Surrogate-model predictions

{"compound": "α-Al2O3", "system": "nearest-neighbor pair of a vacancy on the oxygen site and a P_Al substitution", "method": "ML-predicted HSE06", "binding energy (positive if they attract) (between neutral defects) [eV]": 1.51}
{"compound": "3C-SiC", "space_group": "F-43m", "system": "C on Si's site next to Ca on C's site", "method": "surrogate HSE06", "pair binding energy for a Fermi level at the valence band's top [eV]": 2.47}
{"compound": "ferroelectric orthorhombic HfO2", "system": "complex of F occupying one O site and a single Si atom replacing O at nearest-neighbour separation", "method": "surrogate HSE06", "defect-pair binding energy for F_O(-1) + Si_O(-2) → F_O–Si_O(-3) [eV]": 0.64}
{"compound": "wurtzite GaN", "system": "O_i defect in the first coordination shell of a single Li atom replacing Ga", "method": "ML-HSE06", "binding energy (positive if they attract) (Fermi level at the valence band's top) [eV]": 2.13}
{"compound": "monoclinic Ga2O3", "system": "Ca_Ga-Y_Ga complex", "method": "surrogate HSE06", "binding energy (positive if they attract) (between neutral defects) [eV]": 0.09}
{"compound": "HfZrO4", "space_group": "Pc", "system": "Ge at a Hf site next to Na in place of one Zr atom, an ordered alloy", "method": "ML-estimated HSE06", "binding energy (positive if they attract) (Ge_Hf(0) + Na_Zr(-3) → Ge_Hf–Na_Zr(-3)) [eV]": 0.47}
{"compound": "diamond", "system": "V_C-Na_i complex", "method": "ML-HSE06", "complex binding energy for total charge 0 [eV]": 4.27}
{"compound": "α-quartz SiO2", "space_group": "P3221", "system": "Ga replacing a Si atom next to Sr replacing a Si atom", "method": "surrogate HSE06", "binding energy with pair and constituents neutral [eV]": 1.95}
{"compound": "monoclinic ZrO2", "space_group": "P21/c", "system": "vacancy of Zr next to interstitial F", "method": "ML-estimated HSE06", "binding energy with pair and constituents neutral [eV]": 0.59}
{"compound": "diamond cubic Si", "space_group": "Fd-3m", "system": "Al replacing a Si atom paired with a Mn atom at an interstitial site", "method": "estimated HSE06", "binding energy of the neutral pair [eV]": 1.69}
{"compound": "InGaZnO4", "space_group": "P2/m", "system": "Mn on In's site next to interstitial H, an ordered alloy", "method": "estimated HSE06", "binding energy (positive if they attract) (Mn_In(0) + H_i(+1) → Mn_In–H_i(+1)) [eV]": 0.19}
{"compound": "cubic GaAs", "system": "Sb_Ga-Zn_Ga complex", "method": "estimated HSE06", "equilibrium binding energy at the conduction band's bottom [eV]": 0.56}
{"compound": "rock-salt MgO", "system": "Mg vacancy next to a vacant Mg site", "method": "surrogate HSE06", "complex binding energy, v_Mg(-1) + v_Mg(-1) → v_Mg–v_Mg(-2) [eV]": 0.85}
{"compound": "rhombohedral LaAlO3", "system": "nearest-neighbour pair of a vacancy left by a missing O atom and the Ti_La substitutional defect", "method": "ML-estimated HSE06", "pair binding energy at total charge 0 [eV]": 0.23}
{"compound": "diamond-cubic Ge", "space_group": "Fd-3m", "system": "C interstitial with Sn occupying one Ge site as its nearest neighbour", "method": "estimated HSE06", "complex binding energy for total charge -1 [eV]": 0.16}
{"compound": "Cu2O", "space_group": "Pn-3m", "system": "1NN complex of the Hf-on-Cu substitution with the Fe-on-Cu substitution", "method": "estimated HSE06", "association energy for Fe_Cu(0) + Hf_Cu(+1) → Fe_Cu–Hf_Cu(+1) [eV]": 0.26}